{"compound": "CrPSe3S", "space_group": "C2/m, #12", "method": "ML-r²SCAN+rVV10 shifted to the HSE06 gap", "onset of direct absorption at 10 per μm [eV]": 2.34}
{"compound": "FeSi9P6Ir2", "space_group": "Pc", "method": "ML-r²SCAN shifted to the HSE06 gap", "onset of direct absorption at 10 per μm [eV]": 2.26}
{"compound": "BiTlTeSe", "space_group": "R3m, #160", "method": "ML-r²SCAN+rVV10 shifted to the HSE06 gap", "onset of direct absorption at 10 per μm [eV]": 1.55}
{"compound": "C15H10O3", "space_group": "Cc, #9", "method": "ML-r²SCAN+rVV10 shifted to the HSE06 gap", "onset of direct absorption at 10 per μm [eV]": 3.27}
{"compound": "Bi4Hg2Tl4BaSe15", "space_group": "R-3m, #166", "method": "ML-r²SCAN+rVV10 shifted to the HSE06 gap", "onset of direct absorption at 10 per μm [eV]": 1.80}
{"compound": "Se22H28N2O6", "space_group": "P-1, #2", "method": "ML-r²SCAN+rVV10 shifted to the HSE06 gap", "onset of direct absorption at 10 per μm [eV]": 2.45}
{"compound": "CdSrTeO5", "space_group": "C2/c, #15", "method": "ML-r²SCAN shifted to the HSE06 gap", "onset of direct absorption at 10 per μm [eV]": 4.62}
{"compound": "CeCs2I4Br2", "space_group": "C2/m, #12", "method": "ML-r²SCAN+rVV10 shifted to the HSE06 gap", "onset of direct absorption at 10 per μm [eV]": 2.45}
{"compound": "C9H8N4O2Te", "space_group": "P-1", "method": "ML-r²SCAN+rVV10 shifted to the HSE06 gap", "onset of direct absorption at 10 per μm [eV]": 2.42}
{"compound": "AlBaGeH", "space_group": "P3m1, #156", "method": "ML-r²SCAN shifted to the HSE06 gap", "onset of direct absorption at 10 per μm [eV]": 1.87}
{"compound": "ZrNa2Cl6", "space_group": "P4_2/mnm, #136", "method": "ML-r²SCAN+rVV10 shifted to the HSE06 gap", "onset of direct absorption at 10 per μm [eV]": 5.09}
{"compound": "Ge38H32Cl4Si2", "space_group": "P-1, #2", "method": "ML-r²SCAN+rVV10 shifted to the HSE06 gap", "onset of direct absorption at 10 per μm [eV]": 2.57}
{"compound": "ZnSnS3O12", "space_group": "Pm, #6", "method": "ML-r²SCAN shifted to the HSE06 gap", "onset of direct absorption at 10 per μm [eV]": 6.60}
{"compound": "TcY2O5", "space_group": "I4/m, #87", "method": "ML-r²SCAN shifted to the HSE06 gap", "onset of direct absorption at 10 per μm [eV]": 2.69}
{"compound": "KZnScTe3", "space_group": "Cmcm", "method": "ML-r²SCAN shifted to the HSE06 gap", "onset of direct absorption at 10 per μm [eV]": 2.48}
{"compound": "Sr4Ga2O7", "space_group": "P21/c", "method": "ML-r²SCAN shifted to the HSE06 gap", "onset of direct absorption at 10 per μm [eV]": 5.73}
{"compound": "CoAl4Ca6Te3O21", "space_group": "P-1, #2", "method": "ML-r²SCAN+U shifted to the HSE06 gap", "onset of direct absorption at 10 per μm [eV]": 5.25}
{"compound": "ZnSi2O5", "space_group": "P2/m, #10", "method": "ML-r²SCAN shifted to the HSE06 gap", "onset of direct absorption at 10 per μm [eV]": 7.73}
{"compound": "LiB2N2H11", "space_group": "P2_1/c, #14", "method": "ML-r²SCAN+rVV10 shifted to the HSE06 gap", "onset of direct absorption at 10 per μm [eV]": 7.72}
{"compound": "CaRb2GeCl6", "space_group": "P1, #1", "method": "ML-r²SCAN+rVV10 shifted to the HSE06 gap", "onset of direct absorption at 10 per μm [eV]": 4.73}
{"compound": "PuCaTl2Cl8", "space_group": "Pmmm, #47", "method": "ML-r²SCAN shifted to the HSE06 gap", "onset of direct absorption at 10 per μm [eV]": 2.67}
{"compound": "Nb2OF8", "space_group": "P2/c, #13", "method": "ML-r²SCAN+rVV10 shifted to the HSE06 gap", "onset of direct absorption at 10 per μm [eV]": 6.38}
{"compound": "OsV5H12OF3", "space_group": "I4mm, #107", "method": "ML-r²SCAN+rVV10 shifted to the HSE06 gap", "onset of direct absorption at 10 per μm [eV]": 2.11}
{"compound": "Lu3SbO4I4", "space_group": "Pmm2", "method": "ML-r²SCAN shifted to the HSE06 gap", "onset of direct absorption at 10 per μm [eV]": 4.26}